At the ML-r2SCAN+rVV10, averaged at 300 K level, LaC2BrO6 (C2/c) shows an average hole effective mass of 6.4 m0.